- rhombohedral beryllium silicon nitride (No. 160), temperature: 300: ML-DFT (r2SCAN) mean lattice thermal conductivity with one isotope of each element at 300 K by the Boltzmann equation in r2SCAN 208 W/(m K)
- LiAlSeS (Cc), temperature: 300: ML-DFT (r2SCAN) mean lattice thermal conductivity with one isotope of each element at 300 K by the Boltzmann equation in r2SCAN 11.3 W/(m K)
- monoclinic Sr2SnP2 (No. 14): ML-r2SCAN+rVV10 mean lattice thermal conductivity with one isotope of each element at 300 K by the Boltzmann equation in r2SCAN 2.80 W/(m K)
- tetragonal Ra5ZrSe7S7 (No. 113): ML-r2SCAN+rVV10 mean lattice thermal conductivity with one isotope of each element at 300 K by the Boltzmann equation in r2SCAN 0.82 W/(m K)
- tetragonal ordered K0.75Rb2.25HSe2O8 (No. 121), temp. 300 K: ML-DFT (r2SCAN) isotopically pure lattice thermal conductivity 0.53 W/(m K)
- Cs4Sc3As3P2S18 (P212121): ML-r2SCAN+rVV10 mean lattice thermal conductivity with one isotope of each element at 300 K by the Boltzmann equation in r2SCAN 0.42 W/(m K)
- orthorhombic Na2Ag2B2O5 (No. 63): ML-DFT (r2SCAN) mean lattice thermal conductivity with one isotope of each element at 300 K by the Boltzmann equation in r2SCAN 1.60 W/(m K)
- Cs3GaO3 (P21212), at 300 K: ML-DFT (r2SCAN) isotopically pure lattice thermal conductivity 0.63 W/(m K)
- hexagonal Na6K3GaSb4 (No. 194), temp. 300 K: ML-r2SCAN+rVV10 isotopically pure lattice thermal conductivity 0.84 W/(m K)
- hexagonal terbium indate (No. 185), temp. 300 K: ML-DFT (r2SCAN) isotopically pure lattice thermal conductivity 12.6 W/(m K)
- triclinic C38H34N6 (No. 2), temp. 300 K: ML-DFT (r2SCAN) isotopically pure lattice thermal conductivity 1.56 W/(m K)
- Ce6TiSi2S14 (P21): ML-r2SCAN+rVV10 mean lattice thermal conductivity with one isotope of each element at 300 K by the Boltzmann equation in r2SCAN 1.62 W/(m K)